Formula	Functional	Remark	W_sep [J m⁻²]
Cd (0001)–InTaO4 (010) interface	ML-r2SCAN+rVV10	this method failed a lab check	0.8